Estimated by a model fitted to DFT

PtSn<sub>2</sub> (111) (Fm-3m) on a Nb<sub>2</sub>AlC (0001) (P6<sub>3</sub>/mmc) substrate was studied in ML-r2SCAN+rVV10, where its work of separation equals 2.93 J/m^2.
Within ML-r2SCAN+rVV10, FeNi (101) (P4/mmm) on a PdSi (101) (Pnma) substrate is found to have a work of separation of 3.35 J/m^2.